# Estimates from a network trained on simulations for possibly hypothetical materials (not calculations)

| Formula | Space group | Case | Method | Remark | Result |
|---|---|---|---|---|---|
| a-Si0.485B0.515:H (34 at.% H, 2.086 g/cm3) | - | - | ML-r²SCAN | a learned potential made the glass | static k value 14.3 |
| hexagonal Al2KGeAs | #186 | Ga substitutional on Al (Ga_Al), growth conditions giving the lowest defect formation energy | ML-r²SCAN with HSE06 band edges | further charges may be stable | formation energy with the Fermi level at midgap 0.05 eV |